Machine-learning estimates, not calculations

ML-hybrid DFT (HSE06) predicts that the Ba_Zr-Al_Zr associate in monoclinic zirconium(IV) oxide (P21/c) has a binding energy (positive if they attract) (Al_Zr(-1) + Ba_Zr(0) → Al_Zr–Ba_Zr(-1)) of 1.89 eV. ML-predicted hybrid DFT (HSE06) gives the Mn_i-Br_Si associate in 3C-carborundum a binding energy (positive if they attract) (Br_Si(+1) + Mn_i(+2) → Br_Si–Mn_i(+3)) of -0.14 eV.